Q: What does ML-DFT-r2SCAN give for Mg5Ti2Cu8O13 (C2)?
A: The mean linear thermal expansion at 300 K is 7 ppm/K.

Task: estimate the ML-r2SCAN with HSE06 band edges result for the interface between BaSi6 and zinc selenide (110) (remark: this method failed a lab check).
Answer: electron barrier 0.6 eV